Approximate values: calculated results with some random noise added.

Within the approximate HSE06 approximation, the binding energy (positive if they attract) (between neutral defects) for a vacancy of S next to interstitial H in 2H-MoS2 (P63/mmc) takes the value 2.2 eV.
As for the Al-P pair (Al_Si–P_Si) in 4H-silicon carbide, the binding energy (positive if they attract) (between neutral defects) with approximate HSE06 comes out at 3.20 eV.
Checked the approximate r2SCAN+rVV10 with HSE06 band edges hole barrier from the lower sheet into the upper for a bilayer with cadmium iodide on top of MoSSe (remark: this method failed a lab check: barrier for holes) and got 0.9 eV.
[approximate HSE06] The energy relative to the main interface site (as an interstitial, in the interior of Ge) for the Ge/Si(110) heterojunction with F incorporated interstitially at the interface (2D concentration of 1.59×10¹⁴ atoms per cm²) is 0.06 eV.
Here the transition level above valence band (+3/+1) for S on O's site next to Sn on Ga's site in β-Ga2O3 (C2/m) is given by approximate r2SCAN as about 0.24 eV.
If approximate HSE06 is used for Se in place of As at the interface of In0.5Al0.5As on In0.5Ga0.5As(001) (1.44×10¹⁴ per cm²), the resulting segregation energy (from the interior of In0.5Ga0.5As) is about 0.1 eV.
Checked the approximate HSE06 binding energy (positive if they attract) (between neutral defects) for the Be-C pair (Be_B–C_B) in hexagonal boron nitride and got 4.71 eV.
The short answer is that the approximate HSE06 transition level below conduction band (-2/-3) for the In-Cu pair (In_Hf–Cuᵢ) in m-hafnium oxide (remark: the host may rearrange around In_Hf–Cu_i(-2); the host may rearrange around In_Hf–Cu_i(-3); some electrons of In_Hf–Cu_i(-3) may be the host's own; a lower state of In_Hf–Cu_i(-3) may be missing) is 0.17 eV.
Method: approximate r2SCAN; property: upper bound on the migration barrier (in all three dimensions); structure: Mnᵢ migration in orthorhombic disilicon dinitride oxide (neutral, unpaired electrons: 3) (remark: In HSE06 the form with 5 unpaired electrons is 0.12 eV lower, and its own barrier is 0.47 eV); value: about 3.0 eV.
Here the binding energy (positive if they attract) (between neutral defects) for the Al-H pair (Al_Ge–Hᵢ) in argutite (germanium dioxide) is given by approximate HSE06 as about 4.18 eV.
